## Nb3Pt/c-BN(001) metal-semiconductor junction
ML-r2SCAN results
interface energy: 3.43 J/m²

## Pd2Pt2P in Immm
ML-r2SCAN results
shear modulus: 42.2 GPa

## amorphous Zn0.9Pb0.1O1.1/GaN interface
ML-r2SCAN with hybrid band edges results
remark: a learned potential made the glass; this method failed a lab check
electron barrier: -0.69 eV

## ZrPdKF7 in No. 52, vacant F site (VF)
ML-DD-RSH-CAM results
remark: further charges may be stable
transition level above valence band (+1/0): 5.13 eV

## amorphous silicon strontium oxide (Si0.96Sr0.04O1.96)
an ML model of a learned potential results
density: 2.28 g/cm³

## NbZrAlO6 in No. 150, (10-12) slab
ML-RPBE results
adsorption energy of Cl by RPBE: 0.18 eV

## Ba6ZnIn5Ni2 in Cm, (010) surface
ML-r2SCAN results
surface energy: 0.54 J/m2

## Cr2GaRbO8 in No. 12, Mg substituting for Ga (MgGa)
ML-r2SCAN with HSE06 band edges results
remark: further charges may be stable
transition level above valence band (0/-1): 1.07 eV